Crystal  Space group  Functional  Double refraction
Bi$_{2}$BrDyS$_{4}$  #123  ML-r2SCAN meta-GGA  0.427
PoF4  Fdd2  ML-HSE06 hybrid DFT  0.079
BaMgMnTe3  Cmcm  ML-r2SCAN+rVV10 and PBEsol+U  0.096
Tl3GeNbO5  Cm  ML-HSE06, of the electrons alone, at long wavelengths  0.232
Ra2TiOF6  Cc  ML-r2SCAN meta-GGA  0.147
CsF$_{7}$Sb$_{2}$  #15  ML-r2SCAN meta-GGA  0.071
Ge$_{3}$NiO$_{15}$Sb$_{3}$Tc  #14  ML-HSE06 hybrid DFT  0.142
O$_{16}$S$_{2}$Te$_{3}$U$_{3}$  #2  ML-r2SCAN, of the electrons alone, at long wavelengths  0.206
Mg$_{5}$SSe$_{4}$  #156  ML-HSE06 hybrid DFT  0.008
LiB6H7O6  C2/c  ML-r2SCAN and r2SCAN+rVV10  0.071
Fr2Na4Mg2O5  P42/mnm  ML-HSE06 hybrid DFT  0.014
Cr$_{2}$FrK$_{3}$O$_{8}$  #164  ML-HSE06 hybrid DFT  0.025
Mg$_{3}$O$_{6}$W  #148  ML-r2SCAN, of the electrons alone, at long wavelengths  0.033
BaCaNb$_{2}$O$_{7}$  #71  ML-HSE06 hybrid DFT  0.086
LaCuTe2  P-421m  ML-HSE06 hybrid DFT  0.113
AsGe$_{4}$In$_{4}$P$_{3}$Si$_{4}$  #8  ML-r2SCAN, of the electrons alone, at long wavelengths  0.074
O$_{12}$W$_{3}$Y$_{2}$  #32  ML-r2SCAN meta-GGA  0.025
Pb4ZrO6  C2/c  ML-HSE06 hybrid DFT  0.100
HfO$_{4}$Ti  #182  ML-r2SCAN+U and HSE06  0.099
Ba$_{2}$Br$_{6}$Mg  #10  ML-HSE06 hybrid DFT  0.031
CuK$_{6}$O$_{8}$Ti$_{2}$  #2  ML-HSE06 hybrid DFT  0.081
B$_{2}$CaS$_{4}$  #9  ML-r2SCANh, of the electrons alone, at long wavelengths  0.151
Bi$_{2}$ClErO$_{4}$  #123  ML-r2SCAN meta-GGA  0.146
Ag3P2S7  Imma  ML-PBEsol+U  0.447
B$_{7}$GaLa$_{8}$O$_{24}$  #148  ML-HSE06, of the electrons alone, at long wavelengths  0.031
GaO$_{6}$SbSn  #65  ML-r2SCAN meta-GGA  0.107
HfO$_{8}$S$_{2}$  #12  ML-r2SCAN, of the electrons alone, at long wavelengths  0.154
AsF$_{5}$OSr  #57  ML-r2SCAN meta-GGA  0.026
EuInO$_{8}$V$_{2}$  #147  ML-HSE06 hybrid DFT  0.042
O$_{7}$Ti$_{2}$ZnZr  #5  ML-r2SCAN meta-GGA  0.081
F$_{14}$H$_{4}$KNSi  #1  ML-HSE06 hybrid DFT  0.025
Cd$_{2}$STe  #115  ML-HSE06 hybrid DFT  0.011